| Compound | Space group | Case | Functional | Remark | Result |
|---|---|---|---|---|---|
| HoPdBi | Pnma | (101) surface | ML-r2SCAN | - | work function Φ 3.60 eV |
| Ag2ZnSnTeSe3 | Cm | Te vacancy, in the growth that favours it most | ML-r²SCAN+rVV10 with HSE06 band edges | further charges may be stable | formation energy ΔE$_{f}$ with the Fermi level at the center of the bandgap 1.43 eV |
| glassy HfZrYTaO$_{x}$ (Hf:Zr:Y:Ta = 43:35:14:8) | - | - | ML-r²SCAN+rVV10 | a learned potential made the glass | modulus of elasticity 137 GPa |
| (0001) Nb$_{3}$Pt$_{2}$ surface | R$\bar{3}$m, No. 166 | - | ML-r²SCAN+rVV10 | - | E$_{surf}$ 1.90 J m⁻² |
| glassy ZrHfSiLaO$_{x}$ (Zr:Hf:Si:La = 38:29:24:9) | - | - | ML-r²SCAN+rVV10 | a learned potential made the glass | modulus of elasticity 112 GPa |
| P63/mmc Ti(0001) on R-3m B6O(01-12), fit 2 | - | - | ML-r²SCAN+rVV10 | this method failed a lab check | work of separation W$_{sep}$ 4.98 J m⁻² |
| SrGaTaO5 | C2/c | W on Ta's site, in the growth that favours it most | ML-r²SCAN with HSE06 band edges | further charges may be stable | formation energy ΔE$_{f}$ with the Fermi level at the center of the bandgap -0.07 eV |
| Mo(110) on YF3(111) (β-YF3 structure) | - | - | ML-r²SCAN+rVV10 with HSE06 band edges | - | n-SBH 3.65 eV |
| glassy P–Te–Se (28 at.% P, 38 at.% Te and 34 at.% Se) | - | - | ML-r²SCAN with HSE06's shift | a learned potential made the glass; this method failed a lab check | estimated Tauc gap 0.90 eV |
| CdGe$_{6}$Te$_{7}$ | R3, No. 146 | - | ML-r²SCAN+rVV10 | - | bulk elastic modulus 34.5 GPa |
| melt-quenched amorphous Fe–Cr–Zr–B (41 at.% Fe, 27 at.% Cr, 16 at.% Zr and 16 at.% B) | - | - | ML-r2SCAN | a learned potential made the glass | formation energy 0.12 eV atom⁻¹ |
| Mg3TeO6 | R-3 | - | ML-r²SCANh | without LO-TO splitting | highest Γ-point phonon frequency 782 cm^-1 |